{"formula": "Bi", "sg": "C2/m", "case": "dilute As dopant", "xc": "ML-r²SCAN+rVV10", "ΔH_sol (elemental solute reference) [eV]": 0.22}